Machine-learning estimates, not calculations

We ran ML-estimated r2SCAN+rVV10 on Hf2Ge(211) on top of Tm(0001) and found that its work of separation is 2.87 J m-2.

When SiC(110) [F-43m] on top of Sc2O2S(0001) is calculated with ML-estimated r2SCAN+rVV10, the work of separation is 2.28 J m-2.

We ran ML-estimated r2SCAN+rVV10 on YPd3(111) on top of In(101) and found that its work of separation is 2.34 J m-2.

We ran ML-estimated r2SCAN+rVV10 on P6/mmm YGa2(0001) on I41/amd TiO2(101) (remark: this method failed a lab check: work of separation) and found that its work of separation is 2.51 J m-2.